Machine-learning estimates, not calculations

| formula | symmetry | case | functional | remark | result |
|---|---|---|---|---|---|
| wurtzite AlN | - | complex of a silicon atom occupying a nitrogen site and a K_i interstitial | ML-estimated HSE06 | shallow levels aren't counted | energy of the +2/+1 transition above the valence band top 1.69 eV |
| β-Ga2O3 | - | Fe interstitial paired with an extra, interstitial Li atom | ML-HSE06 | shallow levels aren't counted | +3/+2 level, VBM-referenced 1.77 eV |
| 4H-SiC | - | interstitial C and the Mn interstitial side by side | ML-HSE06 | shallow levels aren't counted | transition level for +2/+1 relative to the VBM 0.64 eV |
| ferroelectric orthorhombic HfO2 | - | Y_Hf-Be_i complex | ML-estimated HSE06 | shallow levels aren't counted | position of the -1/-3 level above the VBM 5.58 eV |
| monoclinic O$_2$Zr | P2$_1$/c | interstitial vanadium atom next to N incorporated on the O sublattice | ML-HSE06 hybrid DFT | shallow levels aren't counted | (2+/1+) defect level above the top of the valence band 2.86 eV |
| orthorhombic Si2N2O | - | Se at a site normally held by N as a nearest neighbour of substitutional La on the Si site | ML-estimated HSE06 | shallow levels aren't counted | location of ε(0/-2) above the valence band edge 5.6 eV |
| quartz-type GeO2 | - | substitutional Sc on the Ge site adjacent to Cu at a site normally held by Ge | estimated HSE06 | shallow levels aren't counted | location of ε(-3/-4) above the valence band edge 4.85 eV |
| wurtzite GaN | P63mc | Cd_Ga substitutional defect and interstitial N side by side | ML-estimated HSE06 | shallow levels aren't counted | 0/-1 ionization level above the VBM 2.66 eV |
| α-Al2O3 | - | nearest-neighbour configuration of Be occupying one Al site and a single H interstitial | ML-HSE06 | shallow levels aren't counted | thermodynamic 0/-2 level above the valence band 6.25 eV |
| α-quartz SiO2 | - | substitutional Mg on the Si site directly beside P substituting for O | ML-HSE06 | shallow levels aren't counted | ε(+3/+1) referenced to the valence band edge 1.87 eV |
| Hf0.5Zr0.5O2 in hafnia's polar orthorhombic form, with Hf and Zr in alternate (001) planes | - | Fe at an interstitial site adjacent to substitutional Ge on the Zr site | surrogate HSE06 | shallow levels aren't counted | ε(+1/0) referenced to the valence band edge 3.6 eV |
| rutile SnO2 | P42/mnm | Be_Sn-Mg_Sn complex | ML-predicted HSE06 | shallow levels aren't counted | E(-1/-2) − E_VBM 1.59 eV |
| zinc-blende GaAs | F-43m | Te on As's site next to interstitial Mn | estimated HSE06 | shallow levels aren't counted | +2/+1 level relative to the VBM 0.55 eV |
| hafnon, HfSiO4 | - | O monovacancy and a vacancy left by a missing Si atom on neighbouring sites | estimated HSE06 | shallow levels aren't counted | transition level above valence band (-3/-4) 5.72 eV |
| anatase O<sub>2</sub>Ti | - | Ti-site Ge paired with the vanadium interstitial | ML-predicted HSE06 hybrid DFT | shallow levels aren't counted | E(+2/+1) - E<sub>VBM</sub> 3.16 eV |
| β-Si3N4 | - | Ta occupying one Si site paired with the Hf_Si substitutional defect at nearest-neighbour distance | ML-HSE06 | shallow levels aren't counted | E(-2/-3) − E_VBM 5.6 eV |
| zinc-blende CdTe | - | B_Cd-Hf_Cd pair | surrogate HSE06 | shallow levels aren't counted | +3/+1 level relative to the VBM 1.22 eV |
| zinc-blende InP | - | complex of B substituting for In and W on the In site | surrogate HSE06 | shallow levels aren't counted | thermodynamic charge transition level (+1/0) from the valence band 1.3 eV |
| C | Fd-3m | complex of substitutional arsenic on the carbon sublattice and gallium in place of one carbon atom | ML-predicted HSE06 | shallow levels aren't counted | +2/+1 thermodynamic level (from VBM) 0.35 eV |
| crystalline InGaZnO4, with Ga and Zn ordered in rows | - | nearest-neighbour configuration of substitutional Re on the In site and Mn occupying one Zn site | surrogate HSE06 | shallow levels aren't counted | transition level for +3/+2 relative to the VBM 1.81 eV |